{"formula": "Ag4Hg3Ti(114) surface", "sg": "#139", "xc": "ML-RPBE", "adsorption energy of H by RPBE [eV]": 0.0}
{"formula": "ordered Y3CSe0.5S1.5", "sg": "#12", "xc": "ML-r2SCAN", "predicted band gap [eV]": 0.0}
{"formula": "amorphous SiO2/HfO2 with a mixed-oxide dipole layer (50% Ag, 50% Ti)", "xc": "ML-r2SCAN", "remark": "a learned potential made the glass; this method failed a lab check; the HfO2 is largely crystalline", "threshold shift [V]": -0.64}
{"formula": "Ba2BiO11V3(001) surface", "sg": "#2", "xc": "ML-r2SCAN+U", "ionization energy [eV]": 6.2}
{"formula": "amorphous HfO2 with a crystalline CuIr overlayer, interfacial oxygen 2 nm⁻²", "xc": "ML-r2SCAN", "remark": "a learned potential made the glass", "unrelaxed work of separation [J/m²]": 1.8}
{"formula": "Sm4Cd3", "sg": "R-3", "xc": "ML-r2SCAN", "plasma frequency [eV]": 2.3}
{"formula": "ScPd on Si(001), with segregated Ba", "xc": "ML-r2SCAN", "interface energy [J/m²]": 0.3}
{"formula": "Ge6NiSc2(10-1) surface", "sg": "#12", "xc": "ML-r2SCAN", "work function [eV]": 4.4}